Task: estimate the ML-r2SCAN and r2SCAN+rVV10 result for orthorhombic Ca₃InP₃ (space group Pnma, no. 62).
Answer: static k value 17

Q: What does ML-DFT-r2SCAN give for tetragonal Li₆Mg₄S₁₁Se₂Si₃ (space group P4, no. 75)?
A: The static k value is 7.

Q: What does ML-DFT-r2SCAN give for orthorhombic La₄O₉Zn₃ (space group Pnma, no. 62)?
A: The static k value is 28.

Task: estimate the ML-PBE0 result for orthorhombic CaMg₂O₉Zr₃ (space group Pnma, no. 62).
Answer: static k value 25

Task: estimate the ML-r2SCAN and r2SCAN+rVV10 result for ZnMoSeO6 (space group P21212).
Answer: static k value 13

Task: estimate the ML-r2SCAN+rVV10 result for tetragonal O₁₀P₃Ta (space group P4/n, no. 85).
Answer: static k value 8

Task: estimate the ML-DFT-HSE06 result for monoclinic O₃Sr₂Zn (space group C2/c, no. 15).
Answer: static k value 16

Q: What does ML-r2SCAN and r2SCAN+rVV10 give for hexagonal AuLa₃Se₇Si (space group P6₃, no. 173)?
A: The static k value is 16.

Task: estimate the ML-r2SCAN and r2SCAN+rVV10 result for orthorhombic ordered Mg₀.₅Zn₀.₅O (space group Pmc2₁, no. 26).
Answer: static k value 7

Q: What does ML-DFT-r2SCAN give for CeHf7O16 (space group C2/m)?
A: The static k value is 22.

Task: estimate the ML-PBEsol+U result for triclinic Al₂Ni₃O₈ (space group P-1, no. 2).
Answer: static k value 14

Q: What does ML-DFT-r2SCAN give for TlLa3O6 (space group R-3)?
A: The static k value is 17.

Task: estimate the ML-DFT-r2SCAN result for thorite (thorium silicate).
Answer: static k value 12

Q: What does ML-DFT-r2SCAN give for triclinic FeGe₁₂P₃Si₁₆ (space group P1, no. 1)?
A: The static k value is 17.

Q: What does ML-DFT-r2SCAN give for apatite-type barium fluoride phosphate?
A: The static k value is 10.

Task: estimate the ML-DFT-r2SCAN result for cubic MgO₄Sc₂ (space group Fd-3m, no. 227).
Answer: static k value 14

Task: estimate the ML-DFT-r2SCAN result for Ta2Ni3Se8 (space group Pbam).
Answer: static k value 16

Task: estimate the ML-r2SCAN+U and HSE06 result for orthorhombic Cr₄Hf₂Mo₄Nb₂O₂₇ (space group Pbcn, no. 60).
Answer: static k value 11

Task: estimate the ML-r2SCAN and r2SCAN+rVV10 result for rhombohedral La₃Se₆Y (space group R-3, no. 148).
Answer: static k value 13

Task: estimate the ML-DFT-r2SCAN result for BaMgNF (space group P3m1).
Answer: static k value 17

Q: What does ML-HSEsol give for LiBSi2Se6 (space group Cc)?
A: The static k value is 7.

Task: estimate the ML-DFT-r2SCAN result for monoclinic Ca₆HgO₁₁Zr₂ (space group P2₁, no. 4).
Answer: static k value 19

Q: What does ML-DFT-r2SCAN give for rhombohedral Be₃InPS₃ (space group R3m, no. 160)?
A: The static k value is 9.

Task: estimate the ML-r2SCAN+U and HSE06 result for Li2Ni(H2P2O7)2·2H2O (space group P-1).
Answer: static k value 5.1

Task: estimate the ML-DFT-r2SCAN result for orthorhombic lanthanum vanadate (space group Pbam, no. 55).
Answer: static k value 17

Q: What does ML-r2SCAN and HSE06 give for tetragonal Ca₂CuGe₅O₁₅Si (space group P-42m, no. 111)?
A: The static k value is 9.

Task: estimate the ML-r2SCAN+U, with HSE06's ε∞ result for triclinic Mo₃O₂₄Sc₄V₉ (space group P-1, no. 2).
Answer: static k value 15

Q: What does ML-r2SCAN and r2SCAN+rVV10 give for cubic ordered Mg₀.₂₅Cd₀.₇₅S (space group P-43m, no. 215)?
A: The static k value is 8.

Task: estimate the ML-r2SCAN+U and HSE06 result for rhombohedral MgMnO₆Sc₂ (space group R3, no. 146).
Answer: static k value 15

Task: estimate the ML-r2SCAN+U, with HSE06's ε∞ result for triclinic ClCu₂O₄Ta (space group P-1, no. 2).
Answer: static k value 13

Task: estimate the ML-r2SCAN+U and HSE06 result for orthorhombic BiCrF₆ (space group P2₁2₁2, no. 18).
Answer: static k value 12

Task: estimate the ML-r2SCAN and r2SCAN+rVV10 result for PbCd2S3 (space group Pmn21).
Answer: static k value 18